formula & theory & remark & work of separation [J/m²] \\
\hline
α-MoB(001) with a cubic BaNbO$_3$(100) overlayer & ML-r²SCAN+rVV10 & this method failed a lab check & 2.64 \\
Ima2 Ba2In2O5(100) on Pn-3m Cu2O(110) & ML-r²SCAN+rVV10 & this method failed a lab check & 2.07 \\
rhombohedral CaMgC$_2$O$_6$(10$\bar{1}$4) with a tetragonal Ti$_3$Ge(101) overlayer & ML-r²SCAN+rVV10 & this method failed a lab check & 1.20 \\
tetragonal AlInP$_2$(100) [zincblende (110)] with a hexagonal Pm(0001) overlayer & ML-r²SCAN+rVV10 & this method failed a lab check & 2.34 \\
hexagonal WSe$_2$(0001) with a rhombohedral ZnCO$_3$(10$\bar{1}$4) overlayer & ML-r²SCAN+rVV10 & this method failed a lab check & 0.31 \\
P-AuBr(001) with a cubic LaSb(100) overlayer & ML-r²SCAN+rVV10 & this method failed a lab check & 0.31 \\
cubic TiN(100) with a hexagonal Pt$_2$Si$_3$(10$\bar{1}$0) overlayer & ML-r²SCAN+rVV10 & this method failed a lab check & 1.50 \\
tetragonal Pb$_2$ZrTiO$_6$(100) [perovskite (110)] with a cubic CoSi$_2$(110) overlayer, lattice match 2 & ML-r²SCAN+rVV10 & this method failed a lab check & 1.85 \\
tetragonal AcOBr(001) with an antiperovskite Ti$_3$InN(100) overlayer & ML-r²SCAN+rVV10 & this method failed a lab check & 0.50 \\
rhombohedral Al$_2$O$_3$(0001) with a hexagonal MgB$_2$(10$\bar{1}$0) overlayer & ML-r²SCAN+rVV10 & this method failed a lab check & 2.11 \\
orthorhombic In$_4$Te$_3$(010) with a tetragonal Ti$_3$Ge(101) overlayer & ML-r²SCAN+rVV10 & this method failed a lab check & 1.82 \\
Fd-3m LaRh2(100) on Ia-3 Lu2O3(110) & ML-r²SCAN+rVV10 & this method failed a lab check & 1.93 \\
Fm-3m NdSe(100) on Im-3m K(100) & ML-r²SCAN+rVV10 & this method failed a lab check & 0.41 \\
Fm-3m K2PtCl6(100) on I41md TaP(001) & ML-r²SCAN+rVV10 & this method failed a lab check & 1.59 \\
cubic Ge(111) with an orthorhombic PdF$_4$(110) overlayer & ML-r²SCAN+rVV10 & this method failed a lab check & 3.55 \\
β-Ta$_2$N(11$\bar{2}$$\bar{1}$) with a δ-Ni$_2$Si(101) overlayer & ML-r²SCAN+rVV10 & this method failed a lab check & 4.11 \\
cubic BeSe(110) with a perovskite KMgH$_3$(110) overlayer & ML-r²SCAN+rVV10 & this method failed a lab check & 1.12 \\
monoclinic YTaO$_4$(001) with a PbFCl-type LaSF(001) overlayer & ML-r²SCAN+rVV10 & this method failed a lab check & 1.20 \\
hexagonal MoSe$_2$(0001) with a hexagonal SrCuAs(10$\bar{1}$0) overlayer & ML-r²SCAN+rVV10 & this method failed a lab check & 0.45 \\
cubic CdS(110) with a cubic CsBr(110) overlayer & ML-r²SCAN+rVV10 & this method failed a lab check & 0.39 \\
Pm-3m LaSn3(100) on P6/mmm NdGa2(10-11) & ML-r²SCAN+rVV10 & this method failed a lab check & 1.68 \\
P63mc AlN(11-20) on P-43m Cu3NbSe4(100) & ML-r²SCAN+rVV10 & this method failed a lab check & 0.94 \\
rhombohedral ZnPtF$_6$(01$\bar{1}$2) with a cubic ScAl$_3$(111) overlayer & ML-r²SCAN+rVV10 & this method failed a lab check & 3.33 \\
rock-salt KH(100) with a cubic RuAl(100) overlayer & ML-r²SCAN+rVV10 & this method failed a lab check & 1.76 \\
cubic SrF$_2$(111) with a monoclinic HfO$_2$(10$\bar{1}$) overlayer & ML-r²SCAN+rVV10 & this method failed a lab check & 1.25 \\
tetragonal TlInTe$_2$(211) with a pyrite-type PdAs$_2$(100) overlayer & ML-r²SCAN+rVV10 & this method failed a lab check & 0.60 \\
rhombohedral BaTiO$_3$(11$\bar{2}$0) with a hexagonal BN(0001) overlayer & ML-r²SCAN+rVV10 & this method failed a lab check & 0.40 \\
λ-LaBO$_3$(100) with an orthorhombic PtSi(011) overlayer, lattice match 4 & ML-r²SCAN+rVV10 & this method failed a lab check & 1.35 \\
olivine-type Ca$_2$GeO$_4$(010) with a cubic HfO$_2$(111) overlayer & ML-r²SCAN+rVV10 & this method failed a lab check & 1.49 \\
R-3 CaPdF6(01-12) on Pnma Cr3C(001) & ML-r²SCAN+rVV10 & this method failed a lab check & 5.26 \\
SnSe(010) (Cmcm) with a cubic LaPd$_3$(111) overlayer & ML-r²SCAN+rVV10 & this method failed a lab check & 1.31 \\
α-SrTa$_2$O$_6$(100) with an orthorhombic Nb$_3$B$_4$(101) overlayer & ML-r²SCAN+rVV10 & this method failed a lab check & 1.69 \\